| Crystal | Space group | Theory | Result |
|---|---|---|---|
| Ba3In2WO9 | Immm | ML-DFT (r2SCAN) | m_e* 2.8 m_e |
| SnScS3 | Pnma | ML-DD-RSH-CAM with spin-orbit coupling | predicted energy gap 1.10 eV |